Surrogate-model predictions

Crystal  Space group  System  Method  Remark  Result
rutile TiO2  P42/mnm  Re on Ti's site next to Ta on Ti's site  estimated HSE06  shallow levels aren't counted  transition level below conduction band (+3/+2) 0.97 eV
rutile GeO2  -  Sr substituting for Ge and a single Cu atom replacing Ge side by side  surrogate HSE06  -  reaction energy gain for Cu_Ge(-1) + Sr_Ge(-2) → Cu_Ge–Sr_Ge(-3) 0.27 eV
InGaZnO4  P2/m  F_O-W_Ga complex, an ordered alloy  ML-predicted HSE06  -  complex binding energy with E_F at mid-gap -1.08 eV
wurtzite AlN  P63mc  Ag on Al's site next to a vacancy of Al  ML-estimated HSE06  -  binding energy for E_F pinned at the conduction band's bottom -2.01 eV